# ML estimates (not simulated directly)

Compound; Symmetry; System; Theory; Ionization energy [eV]
nickel aluminate spinel (110); -; from the bulk band edges; ML-HSE06; 7.1
scandium disilicate (001); P-1, triclinic; from the bulk band edges; ML-r²SCAN; 7.7
Rb5InI6 (20-1); C2/m, monoclinic; from the bulk band edges; ML-HSE06; 5.4
YHfNbO6 (010); P2/c, monoclinic; from the bulk band edges; ML-r²SCAN; 7.9
CdHfO3; R-3; (11-26) surface, from the bulk band edges; ML-r²SCAN; 7.0
strontium sulfide (210); Fm-3m, cubic; from the bulk band edges; ML-r²SCAN+rVV10; 4.9
Al2TaO5 (110); Pnnm, orthorhombic; from the bulk band edges; ML-HSE06; 4.9
C3H2N6O2; P212121; (100) surface, from the bulk band edges; ML-r²SCAN+rVV10; 7.4
yttrium fluoride (01-12); R-3c, rhombohedral; from the bulk band edges; ML-HSE06; 11.2
Ra4Mn3O10 (010); Cmce, orthorhombic; from the bulk band edges; ML-r²SCAN+U; 3.7
SrLaCuSe3 (130); Cmcm, orthorhombic; from the bulk band edges; ML-HSE06; 4.7
BaFe2GeSe6 (100); P2_12_12, orthorhombic; from the bulk band edges; ML-r²SCAN+rVV10; 5.6
NaBi2NbO6 (302); Pa-3, cubic; from the bulk band edges; ML-r²SCAN+U; 6.5
GdWO4Cl (20-1); C2/m, monoclinic; from the bulk band edges; ML-r²SCAN+U; 8.6
CrSbO3 (100); Pnma, orthorhombic; from the bulk band edges; ML-r²SCAN; 5.2
Li2Y2Nb3SbO14 (211); Ia-3, cubic; from the bulk band edges; ML-r²SCAN; 7.5